These calculated values have been blurred a little, so none is exact.

At the approximate r2SCAN level, the activation energy of diffusion for Cu migration by the vacancy mechanism in Co (P63/mmc, hcp, on Co's site, paired with a vacancy of Co) is about 2.6 eV.
Based on approximate r2SCAN, the activation energy of diffusion for V_Ni-mediated Cr_Ni diffusion in fcc Ni (No. 225) is estimated at about 2.64 eV.
Entry for V_Rh-mediated Ru_Rh diffusion in fcc Rh (No. 225): approximate r2SCAN activation energy of diffusion = about 4.57 eV.
Note on V_Ti-mediated Al_Ti diffusion in hcp Ti (No. 194): activation energy of diffusion with approximate r2SCAN is 3.12 eV.
Modelling V_Nb-mediated Zn_Nb diffusion in bcc Nb (No. 229) with approximate r2SCAN, one finds that the activation energy of diffusion is about 3.0 eV.
Note on V_Ru-mediated Pd_Ru diffusion in hcp Ru (No. 194): activation energy of diffusion with approximate r2SCAN is 4.77 eV.
In the approximate r2SCAN description of V_Mo-mediated Ti_Mo diffusion in bcc Mo (No. 229), the activation energy of diffusion is about 4.6 eV.
For the activation energy of diffusion for V_Ru-mediated Ge_Ru diffusion in hcp Ru (No. 194), the approximate r2SCAN value is 4.40 eV.
Property: activation energy of diffusion; system: V_Nb-mediated Zn_Nb diffusion in bcc Nb (No. 229); approximate r2SCAN value: 2.6 eV.
Applied to Ag migration by the vacancy mechanism in Al (Fm-3m, fcc, on Al's site, paired with a vacancy of Al), approximate r2SCAN gives the activation energy of diffusion as about 0.76 eV.
The approximate r2SCAN value of the activation energy of diffusion for Ta migration by the vacancy mechanism in Ag (Fm-3m, fcc, on Ag's site, paired with a vacancy of Ag) (remark: The lowest form has the vacancy as far from the guest as the definition allows, so they may repel, and be kept together only by the definition) is about 1.83 eV.
